ML-r2SCAN+rVV10 with HSE06 band edges predicts that Pm-3m SrHg(100) on Fm-3m RbH(100) (remark: this method failed a lab check) has an electron barrier of 0.95 eV. ML-r2SCAN+rVV10 predicts that Sc$_{2}$Mn$_{3}$Ga$_{6}$S$_{15}$ (P6$_{3}$, #173) has a hole mass of 6.3 m_e. ML-r2SCAN+rVV10 with HSE06 band edges gives Pnma YScO3(100) on 4H SiC(10-10) a valence offset (film less substrate) of -2.49 eV. ML-r2SCAN meta-GGA gives NaV$_{2}$Ti$_{2}$AlB$_{12}$ (Pmm2, #25) a bulk modulus of 199 GPa. ML-r2SCAN+rVV10 gives Ga$_{2}$S$_{3}$ (C2/m, #12) (at 300 kelvin) an isotopically pure lattice thermal conductivity of 4.1 W/(m K). ML-r2SCAN meta-GGA gives the (112) facet of ZrPdSi (Pnma, #62) a work function of 4.26 eV. ML-r2SCAN+rVV10 predicts that the (01-13) facet of RuTe$_{2}$ (P-3m1, #164) has a work function of 4.83 eV. ML-r2SCAN meta-GGA predicts that the (01-14) surface of Mo8Cd2C7 (P3m1) has a surface energy of 1.94 J/m². ML-r2SCAN+rVV10 predicts that a film of PtIn$_{2}$ (111) [Fm-3m] on GaAs (100) [F-43m], coincidence cell 2 (remark: this method failed a lab check) has a work of separation of 1.30 J/m². ML-r2SCAN+rVV10 with HSE06 band edges predicts that monolayer GeS on TaSe2 (remark: this method failed a lab check) has an electron barrier of 2.13 eV. ML-r2SCAN meta-GGA gives BaO (Fm-3m, #225) an electronic permittivity by r2SCAN of 4.00. ML-r2SCAN+rVV10 with HSE06 band edges predicts that NdSe$_{2}$ (100) [P2$_{1}$/c] on a Si$_{3}$Ge (110) [P-4m2] [diamond structure (100)] substrate (remark: 4f levels left out) has a valence offset (film less substrate) of -0.25 eV.